Surrogate-model predictions

## 4H-SiC (P63mc), extra Fe atom between lattice sites with Lu on the C sublattice as its nearest neighbour
surrogate HSE06 results
remark: shallow levels aren't counted
thermodynamic charge transition level (0/-1) from the valence band: 2.73 eV

## HfZrO4 (Pc), 1NN complex of the Ga-on-Zr substitution with substitutional Re on the Zr site, an ordered alloy
ML-estimated HSE06 results
remark: shallow levels aren't counted
E(-1/-2) − E_VBM: 4.68 eV

## polar orthorhombic HfO2, complex of the S_O substitutional defect and one Fe atom in an interstitial position at nearest-neighbour separation
surrogate HSE06 results
remark: shallow levels aren't counted
transition level above valence band (+8/+7): 0.4 eV